Formula	Symmetry	System	Method	Frequency below which heat is carried (90%) [cm-1]
Rb2PbTh2Se6	P2/m	at 300 K	ML-r2SCAN+rVV10	92
Be4Zn4Te3SeO4	P-1	at 300 K	ML-r2SCAN	153
monoclinic NaLa2OsO6	P21/c, no. 14	at a temperature of 300 K	ML-r2SCAN	116
orthorhombic LaCdScO4	Imma, no. 74	at a temperature of 300 K	ML-r2SCAN	172
CsTaS4	Cm	at 300 K	ML-r2SCAN	98
orthorhombic SrCo2BiF9	Pnma, no. 62	at a temperature of 300 K	ML-r2SCAN	240
monoclinic Ba2Cu2ThS5	C2/m, no. 12	at a temperature of 300 K	ML-r2SCAN+rVV10	94
orthorhombic Ba2CdTe3	Pnma, no. 62	at a temperature of 300 K	ML-r2SCAN+rVV10	74
monoclinic CsPbAsS3	P21, no. 4	at a temperature of 300 K	ML-r2SCAN+rVV10	76
hexagonal LiRhO2	P-62m, no. 189	at a temperature of 300 K	ML-r2SCAN	285
SrRh2Se2S2	I-42m	at 300 K	ML-r2SCAN	148
rhombohedral ZnBe15O16	R3m, no. 160	at a temperature of 300 K	ML-r2SCAN	393
columbite cobalt niobate	-	at a temperature of 300 K	ML-r2SCAN+U	212
monoclinic CaMgGaGeN	P21/m, no. 11	at a temperature of 300 K	ML-r2SCAN+rVV10	157
rhombohedral sodium lanthanum oxide	R-3m, no. 166	at a temperature of 300 K	ML-r2SCAN	214
tetragonal BaLa2PdO5	P4/mbm, no. 127	at a temperature of 300 K	ML-r2SCAN	295
tetragonal BaEu2PdO5	P4/mbm, no. 127	at a temperature of 300 K	ML-r2SCAN	241
monoclinic In4Ge3O12	Pc, no. 7	at a temperature of 300 K	ML-r2SCAN	177
tetragonal CuLaHgTe3	P42nm, no. 102	at a temperature of 300 K	ML-r2SCAN+rVV10	76
K4Al3Ge3O12Br	P-43n	at 300 K	ML-r2SCAN	166
monoclinic Ca2HfZrO6	P21/c, no. 14	at a temperature of 300 K	ML-r2SCAN	226
La(SO3)Cl	P21/c	at 300 K	ML-r2SCAN	185
rhombohedral Ni2FeSc3O8	R-3m, no. 166	at a temperature of 300 K	ML-r2SCAN+U	195
monoclinic Ba3HfMgS6	Pc, no. 7	at a temperature of 300 K	ML-r2SCAN+rVV10	110